Output of a DFT surrogate for known or invented materials (not simulated directly)

[ML-r2SCAN+rVV10] Ca3MgTe4Mo3Se9 (P-1), for T = 300 K: κ_lat without phonon-isotope scattering = 0.8 W/(m·K)
[ML-r2SCAN] NbSn2 on O-terminated diamond(110): interfacial energy per unit area (γ_int) = -1.2 J/m^2